Values estimated by a neural network for known or invented materials

We ran ML-r²SCAN shifted to the HSE06 gap on AgLiYb2F8 [Cmcm] and found that its static index of refraction (electronic only) is 1.530.

We ran ML-DFT-r2SCAN on ULaPd2Zn4 [C2/m] and found that its hyperbolic window width is 0.000 eV.